Predictions of a model fitted to DFT for known or invented materials (not calculations)

We ran ML-r2SCAN+U on triclinic VNiP2PtBr5F5 [P-1] (at T = 300 K) and found that its isotopically pure κph is 1.16 W/m-K. We ran ML-r2SCAN+rVV10 with HSE06 band edges on R-3m Sb2Te3(0001) on I-42m Cu2ZnGeSe4(001) and found that its barrier height for holes going from the film to the substrate is 0.00 eV. We ran ML-r2SCAN+rVV10 on orthorhombic NbGaZn [Fdd2] and found that its elastic shear modulus is 93 GPa. We ran ML-r2SCAN+D3 on amorphous germanium-silicon-antimony-tellurium-selenium (28 at.% Ge, 27 at.% Si, 15 at.% Sb, 20 at.% Te and 10 at.% Se) (remark: a learned potential made the glass) and found that its predicted band gap excluding tail states is 1.17 eV.